# A fitted model's guesses for materials that may not exist

ML-r2SCAN+rVV10 with HSE06 band edges gives I4₁/amd TaBO₄(110) contacted by Pm3̄m ThTe(100) (remark: this method failed a lab check) an electron barrier of 0.76 eV.
ML-r²SCAN gives the Ca-Zn-Ga compound Ca₂Zn₅Ga₃ (Ibam, orthorhombic) an estimated band gap of 0.00 eV.
ML-r2SCAN+rVV10 with HSE06 band edges predicts that the Rh(110)–single-layer BiOI interface (remark: this method failed a lab check) has an electron barrier of -0.43 eV.
ML-r2SCAN+rVV10 with HSE06 band edges predicts that the Fm3̄m NaCl(100)/Pm3̄m CsPbBr₃(100) heterojunction has a valence offset (film less substrate) of -2.87 eV.
ML-r2SCAN+rVV10 predicts that Al3Sc(111) on PbO(001) (litharge structure) (remark: this method failed a lab check) has a work of separation of 0.48 J/m².
ML-r²SCAN gives a (0 1 0) slab of La-Y-Al-Ir compound La₅Y₅Al₃Ir (Pmm2, orthorhombic) a surface energy of 0.94 J/m2.
ML-r2SCAN+rVV10 with HSE06 band edges predicts that Hᵢ in AgBiP₂Se₆ (R3̄, rhombohedral) (defect formation energy minimized over growth conditions) (remark: further charges may be stable) has a formation energy with Fermi level in mid gap of 1.29 eV.
ML-r²SCAN gives a (0001) slab of Ho-Au-In compound Ho₂AuIn₃ (P6̄m2, hexagonal) a work function of 3.22 eV.
ML-r²SCAN gives the Ni-Ag-Zn compound Ni₃Ag₄Zn (I4/mmm, tetragonal) an estimated band gap of 0.00 eV.
ML-r²SCAN predicts that Ca₃AgB₃ (calcium silver boride) (Imm2, orthorhombic) has a formation energy of -0.19 eV/atom.
ML-RPBE predicts that the (310) surface of RhAs3 (Im-3) has an adsorption energy of CH3 by RPBE of 0.49 eV.
ML-r2SCAN with hybrid band edges gives the amorphous P₀.₉Al₀.₁O₁.₅/GaN interface (remark: a learned potential made the glass; this method failed a lab check) an electron barrier of 4.69 eV.